Surrogate-model predictions

A Be–N defect pair (Be_i–N_i) in GaN was studied in ML-predicted HSE06, where its complex binding energy for Be_i^2+ + N_i^+ → (Be_i–N_i)^3+ (> 0 is attractive) equals -0.85 eV.
Within ML-predicted HSE06, a Ge–H defect pair (Ge_Mg–H_i) in MgO is found to have a complex binding energy for Ge_Mg^0 + H_i^+ → (Ge_Mg–H_i)^+ (> 0 is attractive) of 1.34 eV.